Properties predicted by machine learning for real and hypothetical materials (not simulated directly).

According to ML-r2SCAN+rVV10, As$_2$O$_2$S (space group P-1, triclinic) (remark: without LO-TO splitting) has a top zone-centre optical mode of 737 cm⁻¹.